ML-RPBE predicts that the (100) surface of Fe2Mo3O12 [Ia-3d] has a ΔE_O (RPBE) of 3.6 eV.

ML-r2SCAN gives ZrPt3 on AlGaAs2(110) an interfacial energy per unit area (γ_int) of 0.8 J m-2.

ML-r2SCAN with hybrid band edges predicts that amorphous Sc2Hf2O7 on SiGe3 (remark: a learned potential made the glass; this method failed a lab check) has an electron tunneling barrier of 2.4 eV.

ML-r2SCAN predicts that Sr3Fe2W3Cl2O14 [P21] (temperature: 300) has a lattice contribution to the thermal conductivity at 300 K (directional average, single isotope per element, r2SCAN + BTE) of 1.4 W/m·K.

ML-r2SCAN+U+rVV10 gives Ca2Mn5VCl16 [C2/m] a predicted energy gap of 2.6 eV.

ML-r2SCAN with HSE06's shift predicts that amorphous Ge21Se62Te17 (remark: a learned potential made the glass; this method failed a lab check) has a predicted band gap energy by the Tauc method of 1.4 eV.

ML-r2SCAN+rVV10 with HSE06 band edges predicts that rhombohedral NaErS2(10-14) contacted by fcc Pt(110) (remark: this method failed a lab check; 4f levels left out) has an n-type Schottky barrier height of 1.3 eV.

ML-r2SCAN gives N in Al at 750 K a grain-boundary segregation free energy ΔG_seg of -0.3 eV.

ML-r2SCAN gives MgV2O6 [Pbcn] a shear modulus μ of 71 GPa.

ML-HSE06 on a learned potential's paths predicts that Li vacancy migration in LiPdFeF6 [P321, trigonal] (ion charge: 1, path: the easiest) has an E_mig of 0.7 eV.

ML-HSE06 predicts that interstitial H in ordered In0.5Al0.5As [P-4m2, tetragonal] (remark: further charges may be stable) has an ε(+/0) − Ev of 0.9 eV.

ML-r2SCAN gives YGa7Se20 [P4, tetragonal] (temperature: 300) a lattice contribution to the thermal conductivity at 300 K (directional average, single isotope per element, r2SCAN + BTE) of 1.3 W/m·K.

ML-r2SCAN gives Ba3Pd2Pt7 [R-3m, rhombohedral] a predicted energy gap of 0.0 eV.

ML-r2SCAN gives Ti5Ru4Rh [Pbcn, orthorhombic] a shear modulus μ of 109 GPa.

ML-r2SCAN gives TaSi [P213, cubic] a plasma frequency of 4.5 eV.

ML-r2SCAN gives the (10-13) surface plane of Zr3S2 [P63/mmc, hexagonal] a specific surface energy of 1.7 J m-2.